Machine-learned estimates follow: all values approximate what the named method would give, and none is a calculation or measurement. Some random noise has been added.

Question: For calcium hexaboride-type YB6(111) coated with Al(111), with 12.7 S atoms per square nanometre at the boundary (remark: not checked against measurements), what is the relaxed work of separation in ML-estimated r2SCAN? Answer: 1.1 J/m².
Using ML-estimated HSE06, we find that the interstitial-to-cluster binding energy for one C atom in an interstitial position trapped by a vacancy whose nearest neighbours include four S in germanium (remark: all defects neutral) is about 1.8 eV.
Within ML-estimated HSE06, the complex binding energy (sum of the two neutral formation energies minus that of the neutral pair) for the 1NN complex of Nb at an interstitial site with one Br atom in place of a host Si atom in SiGe, ordered as zinc blende (the real alloy is random) comes to 1.9 eV.
With the ML-estimated r2SCAN+rVV10 functional, the separation energy per unit area (after relaxation, impurity kept on the side that minimizes the energy) for LaAlO3(10-10) (rhombohedral perovskite structure) coated with Mo(110), with 13.6 atoms/nm² of B at the boundary (remark: this method failed a lab check: a work of adhesion's change between two substrates) works out to 1.5 J/m2.
For the minimum segregation energy (interface minus semiconductor interior, at the most favourable site) of Ge occupying one Si site at the boundary between Si(111) and a film of Yb (remark: an idealized interface), ML-estimated r2SCAN yields 0.0 eV.
ML-estimated r2SCAN | an extra Na atom between lattice sites where IrSi meets SiGe(001) (remark: an idealized interface) | best-site segregation energy | -0.82 eV
In this work, the pair binding strength (energy by which the neutral pair lies below its separate neutral constituents) for the nearest-neighbour pair of one In atom in place of a host Si atom and the Y_Ge substitutional defect in SiGe (F-43m) at the ML-estimated HSE06 level is 0.52 eV.
The ML-estimated HSE06 number for the neutral-pair binding energy of a complex of the F_i defect and Ca occupying one Ge site at nearest-neighbour separation in SiGe (F-43m) is about 2.1 eV.
The dopant segregation energy (best interface site relative to the semiconductor interior, negative if the interface is preferred) for the vanadium interstitial at the boundary between Si(110) and a film of ZrC (remark: an idealized interface), according to ML-estimated r2SCAN, is about -1.7 eV.
The ML-estimated HSE06 data give the capture energy (drop in energy on adding one neutral interstitial to the neutral cluster) for Nb at an interstitial site bound to the vacancy-centred B3V cluster in silicon as 3.6 eV.
For the binding energy (energy released when two neutral defects form a neutral pair) for S occupying one Si site with one O atom in an interstitial position as its nearest neighbour in Si, the ML-estimated HSE06 value is about 0.9 eV.
Estimated interfacial work of separation (both surfaces relaxed, impurity retained by the one that binds it more strongly) for the Sn(100)/Ga2O3(100) (β-gallia structure) junction incorporating 6.5e14 atoms/cm² of H (remark: this method failed a lab check: a work of adhesion's change between two substrates) (ML-estimated r2SCAN+rVV10): 0.3 J/m2.
